Machine-learning estimates (not first-principles results).

Within ML-r2SCAN+rVV10, La7PrAl7NiSb15 (Pm) is found to have a single-crystal elastic constant C66 of 39.5 GPa.

Within ML-r2SCAN+rVV10, Pm10C3Bi4 (I4/mmm) is found to have a single-crystal elastic constant C66 of 40.9 GPa.

TiCo6Zn5 (P2/m) was studied in ML-r2SCAN, where its single-crystal elastic constant C66 equals 86.5 GPa.

Within ML-r2SCAN, Ca3ZnIn12 (P4/mmm) is found to have a single-crystal elastic constant C66 of 19.5 GPa.

Within ML-r2SCAN+U, ErVO3 (Pnma) is found to have a single-crystal elastic constant C66 of 111.0 GPa.

Within ML-r2SCAN, K6Nb2O7 (P-1) is found to have a single-crystal elastic constant C66 of 17.0 GPa.

La3YbZrSi18 (Cmcm) was studied in ML-r2SCAN, where its single-crystal elastic constant C66 equals 54.9 GPa.

Within ML-r2SCAN+rVV10, silver gallium ditelluride (P-4m2) is found to have a single-crystal elastic constant C66 of 8.7 GPa.